# ML estimates for possibly hypothetical materials (not simulated directly)

BaZn4B6S14 (P213) / ML-r2SCAN / band gap E_g neglecting spin-orbit coupling (r2SCAN) 3.23 eV
Ag2GeSe2Te (Cmc21) / ML-r2SCAN+rVV10 / average sound velocity 1.61 km s⁻¹
SmIrPd (P-62m) / ML-r2SCAN / light transmittance τ_v of a 10 nm layer 18.9 %
tetragonal molybdenum dioxide (100)/LaCu2(0001) interface / ML-r2SCAN+rVV10 / contact potential difference (CPD) 2.63 eV
P63/mmc MoS2(0001) on P-3m1 SrZn2As2(0001), fit 2 / ML-r2SCAN+rVV10 / interface dipole (ID) 0.01 eV
Sr2ErNbO6 (Fm-3m) / ML-r2SCAN (remark: 4f levels left out) / rate of change of the band gap with pressure 14 meV/GPa
RaTiOSe2 (P212121), at 300 K / ML-r2SCAN / phononic part of the thermal conductivity 1.83 W/mK
Rb2PdCl4F2 (Cmc21) / ML-r2SCAN+rVV10 shifted to the HSE06 gap / direct absorption edge (α = 1 μm⁻¹) 2.93 eV
BaCaMnInO5 (C2) / ML-HSE06 / electronic dipole polarizability 15.5 Å³ per formula unit
Tl2HgGeSe4 (I-42m) / ML-r2SCAN+rVV10 shifted to the HSE06 gap / refractive index along the c axis at 589 nm 3.79
Cs4CrPaO6 (C2) / ML-r2SCAN+U / energy separation to the next valence band of the same spin 0.092 eV
Sc8BeHg7TeSe7Cl8 (C2/m) / ML-r2SCAN+rVV10 / hole effective mass along c 1.94 mₑ
Ca3InMnCrO8 (Amm2) / ML-r2SCAN+U / energy separation to the next valence band of the same spin 0.112 eV
Ba2ZnTi2O7 (P-421m) / ML-r2SCAN / ⟨ħω_LO⟩ 57.0 meV
Sr2LaCu3O7 (Pmmm) / ML-r2SCAN / elastic constant C44 54.8 GPa
Ba3Ca2Bi4 (C2/m) / ML-r2SCAN+rVV10 / hyperbolic spectral bandwidth Δ(ħω) 0.020 eV